- monoclinic ordered In0.5Ga0.5AlO3 in C2/m: ML-r²SCAN mean lattice thermal conductivity with one isotope of each element at 300 K by the Boltzmann equation in r2SCAN 14.4 W/(m K)